Surrogate-model predictions for known or invented materials

Task: estimate the ML-r2SCAN result for tetragonal Cr2FeRh6 (I4/mcm, no. 140).
Answer: lowest plasma frequency 3.67 eV

Task: estimate the ML-r2SCAN result for tetragonal CuPo5Bi4 (I4, no. 79).
Answer: states at the Fermi level 0.436 per eV per atom